Estimates for ideal, clean interfaces

Pnma CoB(001) on P-6m2 WC(10-11) by surrogate r2SCAN+rVV10 -> work of separation W_sep 4.6 J m-2
tetragonal Mn2Au(001) deposited on hexagonal Pt2Ge(10-11) by surrogate r2SCAN+rVV10 -> work of separation W_sep 3.7 J m-2
I4/mmm Y2BiO2(001) on Pnma SrSnO3(010) by surrogate r2SCAN+rVV10 (remark: this method failed a lab check: work of separation) -> work of separation W_sep 3.3 J m-2
P63/mmc Ta2GaC(0001) on P63/mcm Nb5N6(0001) by surrogate r2SCAN+rVV10 -> work of separation W_sep 2.5 J m-2
β-Mn-type Mo3Al2C(100) deposited on tetragonal HgCdTe2(001) [zincblende (100)] by surrogate r2SCAN+rVV10 (remark: this method failed a lab check: work of separation) -> work of separation W_sep 1.7 J m-2
hexagonal MgB2(10-10) deposited on TiO2(100) (P4_2/mnm) by surrogate r2SCAN+rVV10 (remark: this method failed a lab check: work of separation) -> work of separation W_sep 2.1 J m-2
tetragonal TaRu(111) deposited on hexagonal C(0001) by surrogate r2SCAN+rVV10 -> work of separation W_sep 1.3 J m-2
KCl(110)/V(110) interface by surrogate r2SCAN+rVV10 (remark: this method failed a lab check: a work of adhesion's change between two substrates) -> work of separation W_sep 0.6 J m-2
tetragonal TiGa3(112) deposited on pyroxene-type BiGaO3(010) by surrogate r2SCAN+rVV10 (remark: this method failed a lab check: work of separation) -> work of separation W_sep 0.6 J m-2
tetragonal CoPt(001) deposited on orthorhombic PdGe(111) by surrogate r2SCAN+rVV10 -> work of separation W_sep 3.9 J m-2
cubic CoAl(110) deposited on tetragonal CuInS2(110) by surrogate r2SCAN+rVV10 (remark: this method failed a lab check: work of separation) -> work of separation W_sep 1.7 J m-2
Cu3Au(111) on C(110) (diamond structure) by surrogate r2SCAN+rVV10 (remark: this method failed its lab check) -> work of separation W_sep 2.7 J m-2
cubic YPt3(110) deposited on monoclinic Ba2ZnO3(010) by surrogate r2SCAN+rVV10 (remark: this method failed a lab check: work of separation) -> work of separation W_sep 1.1 J m-2
Pm-3m CuAu3(100) on Pnma IrGe(011) by surrogate r2SCAN+rVV10 -> work of separation W_sep 2.6 J m-2
hexagonal ZrB2(10-11) deposited on cubic LaRu2(110) by surrogate r2SCAN+rVV10 -> work of separation W_sep 4 J m-2
IrO2(110)/Ni(001) interface by surrogate r2SCAN+rVV10 (remark: this method has passed no lab check, and failed one on pairs that react) -> work of separation W_sep 3.1 J m-2